Values estimated by a neural network for materials that may not exist (not first-principles results)

We ran ML-r2SCAN meta-GGA on a (010) slab of In1 K5 O14 Si2 U2 (P222, orthorhombic) and found that its surface energy is 0.7 J/m2.
We ran ML-r2SCAN meta-GGA on a (303̄2) slab of intermetallic DyIrRh (P6̄2m, hexagonal) and found that its surface energy is 2.0 J/m2.
We ran ML-r2SCAN meta-GGA on the (100) surface of Pd7O8 (Pm-3) and found that its surface energy is 1.4 J/m2.
When a (012) slab of Ge1 Mg1 Te1 (Pnma, orthorhombic) is calculated with ML-r2SCAN+rVV10, the surface energy is 0.5 J/m2.